Within ML-DFT-r2SCAN, a MoN contact on 3C-SiC(001) is found to have an interface energy of -2.61 J/m².

Within ML-r2SCAN+rVV10, amorphous Zr69Sn31 oxide (remark: a learned potential made the glass) is found to have a formation energy of -3.07 eV/atom.

Within ML-r2SCAN+U, Rb2InCrF6 (Fm-3m, No. 225) is found to have a mean electron mass of 4.5 electron masses.

PdGa(110) [P213] grown on SrSn(001) [Cmcm] was studied in ML-r2SCAN+rVV10 (remark: this method failed a lab check), where its work of separation equals 1.75 J/m².